# Neural-network predictions for known or invented materials (not calculations)

At the ML-hybrid DFT (HSE06) level, a Ba-for-Pt substitution (Ba_Pt) in Cl8Ni4PdPt3S8 (P-1, no. 2) (remark: further charges may be stable) shows a charge-state transition level (0/+) referenced to the VBM of 0.4 eV.
At the ML-hybrid DFT (HSE06) level, an As-for-S substitution (As_S) in ullmannite-type BiIrS (remark: further charges may be stable) shows a charge-state transition level (0/+) referenced to the VBM of 0.2 eV.
At the ML-hybrid DFT (HSE06) level, a Rh-for-Sc substitution (Rh_Sc) in O3Sc2 (Ia-3, no. 206) (remark: further charges may be stable) shows a charge-state transition level (0/+) referenced to the VBM of 1.2 eV.
At the ML-hybrid DFT (HSE06) level, the O vacancy (V_O) in Al2Be2Gd9O23Sc3 (R-3, no. 148) (remark: further charges may be stable) shows a charge-state transition level (0/+) referenced to the VBM of 4.3 eV.
According to ML-hybrid DFT (HSE06), a Tl antisite on the F site (Tl_F) in F8RbTl2 (C2/m, no. 12) (remark: further charges may be stable) has a charge-state transition level (0/+) referenced to the VBM of 2.9 eV.
According to ML-hybrid DFT (HSE06), a F-for-O substitution (F_O) in CoGaLa2O6 (R-3, no. 148) (remark: further charges may be stable) has a charge-state transition level (0/+) referenced to the VBM of 2.4 eV.
At the ML-hybrid DFT (HSE06) level, a Pd-for-Se substitution (Pd_Se) in La2O2Se (P-3m1, no. 164) (remark: further charges may be stable) shows a charge-state transition level (0/+) referenced to the VBM of 1.1 eV.
According to ML-r2SCAN with HSE06 band edges, the O vacancy (V_O) in Bi2O9Sc4 (P-3c1, no. 165) (remark: further charges may be stable) has a charge-state transition level (0/+) referenced to the VBM of 2.5 eV.
According to ML-r2SCAN with HSE06 band edges, a Se antisite on the Zn site (Se_Zn) in Cd3Se4Zn (P-43m, no. 215) (remark: further charges may be stable) has a charge-state transition level (0/+) referenced to the VBM of 0.5 eV.
At the ML-r2SCAN+rVV10 with HSE06 band edges level, a vanadium-for-Mg substitution in AgAlMg2Te4 (I-42m, no. 121) (remark: further charges may be stable) shows a charge-state transition level (0/+) referenced to the VBM of 0.9 eV.
At the ML-r2SCAN+rVV10 with HSE06 band edges level, a Si-for-Al substitution (Si_Al) in Al2K3Sb3 (P4/mmm, no. 123) (remark: further charges may be stable) shows a charge-state transition level (0/+) referenced to the VBM of 0.9 eV.
At the ML-hybrid DFT (HSE06) level, a F-for-Te substitution (F_Te) in Cd2HgSeTe2 (Cmc21, no. 36) (remark: further charges may be stable) shows a charge-state transition level (0/+) referenced to the VBM of 1.0 eV.
According to ML-hybrid DFT (HSE06), H at an interstitial site (H_i) in MoN2 (P63/mmc, no. 194) (remark: further charges may be stable) has a charge-state transition level (0/+) referenced to the VBM of 1.5 eV.
According to ML-hybrid DFT (HSE06), a Fe-for-Li substitution (Fe_Li) in chalcopyrite AlLiTe2 (remark: further charges may be stable) has a charge-state transition level (0/+) referenced to the VBM of 1.6 eV.
According to ML-hybrid DFT (HSE06), interstitial Mg in MgCdSe2 (P3m1) (remark: further charges may be stable) has a charge-state transition level (0/+) referenced to the VBM of 2.3 eV.
At the ML-hybrid DFT (HSE06) level, a Ho-for-Ga substitution (Ho_Ga) in AlGa3Sb4 (P-43m, no. 215) (remark: further charges may be stable; 4f levels left out) shows a charge-state transition level (0/+) referenced to the VBM of 0.0 eV.
According to ML-r2SCAN with HSE06 band edges, the Ac vacancy (V_Ac) in AcFO (P4/nmm, no. 129) (remark: further charges may be stable) has a charge-state transition level (0/+) referenced to the VBM of 1.2 eV.
According to ML-hybrid DFT (HSE06), a Sn-for-In substitution (Sn_In) in AlCu2InTe4 (I-42m, no. 121) (remark: further charges may be stable) has a charge-state transition level (0/+) referenced to the VBM of 0.7 eV.
According to ML-hybrid DFT (HSE06), a F-for-Se substitution (F_Se) in HfSe3Tl2 (P21/m, no. 11) (remark: further charges may be stable) has a charge-state transition level (0/+) referenced to the VBM of 1.0 eV.
According to ML-hybrid DFT (HSE06), a Ru-for-Sn substitution (Ru_Sn) in ilmenite-type CaO3Sn (remark: further charges may be stable) has a charge-state transition level (0/+) referenced to the VBM of 2.0 eV.
According to ML-hybrid DFT (HSE06), a Mn-for-Zn substitution (Mn_Zn) in double perovskite MoO6Sr2Zn (I4/m, no. 87) (remark: further charges may be stable) has a charge-state transition level (0/+) referenced to the VBM of 2.9 eV.
According to ML-DD-RSH-CAM, a Br-for-O substitution (Br_O) in BaMoO4 (I41/a, no. 88) (remark: further charges may be stable) has a charge-state transition level (0/+) referenced to the VBM of 4.5 eV.
According to ML-r2SCAN with HSE06 band edges, a Mg-for-Cu substitution (Mg_Cu) in CuGaSe3Zn (Cm, no. 8) (remark: further charges may be stable) has a charge-state transition level (0/+) referenced to the VBM of 1.2 eV.
At the ML-hybrid DFT (HSE06) level, the As vacancy (V_As) in AsBaCs (P-6m2, no. 187) (remark: further charges may be stable) shows a charge-state transition level (0/+) referenced to the VBM of 1.0 eV.
According to ML-r2SCAN with HSE06 band edges, a F-for-O substitution (F_O) in Cd3MgO4 (P-43m, no. 215) (remark: further charges may be stable) has a charge-state transition level (0/+) referenced to the VBM of 1.8 eV.
At the ML-hybrid DFT (HSE06) level, Sb on Al's site in AgAl3Sb2Se2 (P-4m2) (remark: further charges may be stable) shows a charge-state transition level (0/+) referenced to the VBM of 0.8 eV.
According to ML-hybrid DFT (HSE06), a native As interstitial (As_i) in AsKRbSb (P212121, no. 19) (remark: further charges may be stable) has a charge-state transition level (0/+) referenced to the VBM of 0.4 eV.
According to ML-hybrid DFT (HSE06), a Si-for-N substitution (Si_N) in HfN2Sr (R-3m, no. 166) (remark: further charges may be stable) has a charge-state transition level (0/+) referenced to the VBM of 0.8 eV.
At the ML-hybrid DFT (HSE06) level, the O vacancy (V_O) in DyO4Ta (Pnc2, no. 30) (remark: further charges may be stable; 4f levels left out) shows a charge-state transition level (0/+) referenced to the VBM of 4.2 eV.
At the ML-r2SCAN with HSE06 band edges level, a Ge-for-As substitution (Ge_As) in As7Ga8P (F-43m, no. 216) (remark: further charges may be stable) shows a charge-state transition level (0/+) referenced to the VBM of 0.0 eV.
According to ML-DD-RSH-CAM, a Nb-for-Ti substitution (Nb_Ti) in orthorhombic La2O5Ti (remark: further charges may be stable) has a charge-state transition level (0/+) referenced to the VBM of 5.1 eV.
At the ML-hybrid DFT (HSE06) level, a P-for-N substitution (P_N) in FMg2N (I41/amd, no. 141) (remark: further charges may be stable) shows a charge-state transition level (0/+) referenced to the VBM of 0.8 eV.